| Crystal | Space group | Method | Formation energy [eV/atom] |
|---|---|---|---|
| KSnSe4 | P4/nbm | ML-r²SCAN+rVV10 | -0.61 |